Estimates, from a fitted model

# ML-estimated dielectric constant ε_∞; ML-estimated melting temperature T_m [K]
Ce2MnCoO6 is 6.2 1900
TeF6 is 1.90 260
Ca₃PO₄ is 3.46 1900
P₂Se₆Sn (R3, #146) is 8.6 800
CrPSe4 (C2/m) is 9.1 1000
LiCaSb is 9.2 1500
HfNd₄N₃Cl₇ is 4.33 1400
PbCr₂S₄ is 10.0 1500
KAlN₄H₈ is 2.52 650
Ga₆C₂S₁₃ is 4.96 960
NiSm₂O₄ is 4.67 2200
Fe₁₂Ba₂Sr₂O₂₂ is 4.55 1700
S₀.₉₂Ga₀.₀₈ is 4.78 450
MnNa₆O₄ (P6₃mc, #186) is 2.92 1200
PrFO is 3.44 2300
CdAs₂S₄ is 7.1 750
Ge₂Sb₂Te₄S is 32.2 780
TlAl₃NdK₃S₈ is 4.37 1200
NaTl3Br4 is 4.41 660
AgCoF₄ is 2.98 840
In₅Yb₁₁O₂₄ is 3.73 2500
Cu₂ZnSnO₁.₈₉Se₂.₁₁ is 8.0 1100
Li0.7K0.3F is 1.85 1000